Task: estimate the ML-r2SCAN result for TaCuBe (Pnma, no. 62).
Answer: estimated band gap Eg 0.0 eV

Q: What does ML-r2SCAN give for a (10-13)-oriented TiBH surface (P63/mmc, no. 194)?
A: The surface energy per unit area is 2.4 J m⁻².